Machine-learning estimates, not calculations

hexagonal close-packed Os (10-10) deposited on cubic InAs (110)
functional: ML-predicted r2SCAN+rVV10
remark: this method failed a lab check: work of separation
W_sep: 2.41 J/m2